Rough figures, taken from calculations and perturbed at random

When the H_i-H_i pair in c-BN is calculated with approximate HSE06, the +2/0 ionization level above the VBM is 2.02 eV. We ran approximate HSE06 on the nearest-neighbour pair of the Sr_Zr substitutional defect and the C_O substitutional defect in monoclinic ZrO2 and found that its -1/-2 charge-state transition energy above the VBM is 3.13 eV. When strontium substituting for hafnium next to tungsten in place of one hafnium atom in Hf0.5Zr0.5O2 in hafnia's polar orthorhombic form, with Hf and Zr in alternate (001) planes is calculated with approximate HSE06, the thermodynamic charge transition level (-1/-2) from the valence band is 3.82 eV. When Y in place of one Al atom beside C at an O site in alpha-Al2O3 is calculated with approximate HSE06, the ε(+1/0) above the valence band maximum is 2.88 eV.